Estimated by a model fitted to DFT

ML-estimated DFT-r2SCAN gives Re_i diffusion in monoclinic ZrO2 (space group P21/c) (monoclinic, doubly positive) a migration barrier of 3.12 eV. estimated DFT-r2SCAN gives Cd migration by the interstitial mechanism in SiO2 (space group P3221) (α-quartz, charge +2) a migration barrier of 0.16 eV. surrogate DFT-HSE06 gives Ag on Ti's site next to Re on Ti's site in rutile TiO2 (space group P42/mnm) a binding energy (positive if they attract) (Ag_Ti(-3) + Re_Ti(+1) → Ag_Ti–Re_Ti(-2)) of 0.34 eV. surrogate DFT-HSE06 predicts that the gallium-germanium pair (Ga_i–Ge_Ga) in beta-Ga2O3 (space group C2/m) has a binding energy (positive if they attract) (Fermi level at mid-gap) of -1.07 eV. ML-DFT-HSE06 predicts that the oxygen-chlorine pair (O_i–Cl_Si) in Si has a binding energy (positive if they attract) (Cl_Si(+1) + O_i(0) → Cl_Si–O_i(+1)) of 0.83 eV. surrogate DFT-HSE06 predicts that F on O's site next to Zr on Si's site in HfSiO4 (space group I41/amd) has a binding energy (positive if they attract) (F_O(-1) + Zr_Si(0) → F_O–Zr_Si(-1)) of 0.74 eV. ML-estimated DFT-HSE06 predicts that the manganese-strontium pair (Mn_i–Sr_Y) in cubic Y2O3 has a binding energy (positive if they attract) (Sr_Y(-1) + Mn_i(+2) → Sr_Y–Mn_i(+1)) of 0.81 eV. surrogate DFT-HSE06 gives the cobalt-tin pair (Co_i–Sn_Zn) in ZnO (remark: shallow levels aren't counted) a transition level above valence band (+4/+3) of 0.55 eV. ML-predicted DFT-HSE06 gives Al on In's site next to S on As's site in CuAu-I ordered InGaAs2 (space group P-4m2) (an ordered alloy) a binding energy (positive if they attract) (Al_In(0) + S_As(+1) → Al_In–S_As(+1)) of -0.09 eV. ML-DFT-HSE06 predicts that Pd on Si's site next to Sb on C's site in 4H-SiC (space group P63mc) has a binding energy (positive if they attract) (Pd_Si(+1) + Sb_C(+2) → Pd_Si–Sb_C(+3)) of 0.71 eV. ML-estimated DFT-HSE06 predicts that the zirconium-potassium pair (Zr_Ga–K_Ga) in GaN has a binding energy (positive if they attract) (K_Ga(0) + Zr_Ga(+1) → K_Ga–Zr_Ga(+1)) of 0.35 eV. ML-estimated DFT-HSE06 predicts that the tantalum-nitrogen pair (Ta_B–N_B) in h-BN (space group P63/mmc) (remark: shallow levels aren't counted) has a transition level above valence band (0/-1) of 4.55 eV. ML-predicted DFT-HSE06 gives the tungsten-sodium pair (W_Hf–Na_Zr) in monoclinic HfZrO4 (space group Pc) (chemically ordered alloy) (remark: shallow levels aren't counted) a transition level above valence band (+1/-1) of 1.25 eV. ML-predicted DFT-HSE06 predicts that the hydrogen-iodine pair (H_i–I_O) in monoclinic HfO2 (remark: shallow levels aren't counted) has a transition level above valence band (+2/0) of 3.78 eV. ML-estimated DFT-HSE06 predicts that the niobium-aluminum pair (Nb_B–Al_B) in cubic BAs has a binding energy (positive if they attract) (Al_B(0) + Nb_B(+1) → Al_B–Nb_B(+1)) of 0.12 eV. surrogate DFT-HSE06 gives the tin-carbon pair (Sn_Ge–C_Ge) in zincblende SiGe (chemically ordered alloy) a binding energy (positive if they attract) (between neutral defects) of 0.14 eV. ML-predicted DFT-HSE06 gives the zinc-tellurium pair (Zn_Al–Te_O) in theta-Al2O3 a binding energy (positive if they attract) (between neutral defects) of 2.13 eV. estimated DFT-r2SCAN predicts that F migration by the interstitial mechanism in AlAs (space group F-43m) (zinc-blende, charge +1) has a migration barrier of 1.63 eV. surrogate DFT-HSE06 gives an aluminum divacancy (V_Al–V_Al) in AlN a binding energy (positive if they attract) (Fermi level at the conduction band's bottom) of -2.89 eV. estimated DFT-r2SCAN gives Si migration by the interstitial mechanism in GaP (space group F-43m) (zinc-blende, charge 0) a migration barrier of 0.8 eV. ML-DFT-HSE06 gives S on N's site next to Y on Si's site in beta-Si3N4 (space group P63/m) a binding energy (positive if they attract) (S_N(+1) + Y_Si(0) → S_N–Y_Si(+1)) of 0.7 eV. ML-predicted DFT-HSE06 gives the potassium-hafnium pair (K_In–Hf_In) in cubic In2O3 a binding energy (positive if they attract) (Hf_In(+1) + K_In(+1) → Hf_In–K_In(+2)) of 0.05 eV. ML-predicted DFT-HSE06 predicts that the magnesium-gallium pair (Mg_Ge–Ga_Ge) in alpha-quartz GeO2 (remark: shallow levels aren't counted) has a transition level above valence band (+1/0) of 0.96 eV. surrogate DFT-HSE06 predicts that a bismuth-vacancy complex (V_Ge–Bi_Ge) in Ge has a binding energy (positive if they attract) (Bi_Ge(+1) + v_Ge(-2) → Bi_Ge–v_Ge(-1)) of 1.48 eV. surrogate DFT-HSE06 gives the oxygen-lutetium pair (O_As–Lu_Ga) in GaAs a binding energy (positive if they attract) (Lu_Ga(0) + O_As(+1) → Lu_Ga–O_As(+1)) of 0.88 eV. estimated DFT-HSE06 gives the sodium-antimony pair (Na_i–Sb_Zn) in ZnSe a binding energy (positive if they attract) (Sb_Zn(+1) + Na_i(+1) → Sb_Zn–Na_i(+2)) of -0.22 eV. ML-estimated DFT-HSE06 predicts that the copper-indium pair (Cu_i–In_C) in cubic C (space group Fd-3m) has a binding energy (positive if they attract) (In_C(-1) + Cu_i(-1) → In_C–Cu_i(-2)) of -0.2 eV. ML-DFT-HSE06 gives the tin-antimony pair (Sn_Zn–Sb_Zn) in monoclinic InGaZnO4 (space group P2/m) (chemically ordered alloy) (remark: shallow levels aren't counted) a transition level above valence band (+5/+3) of 1.48 eV.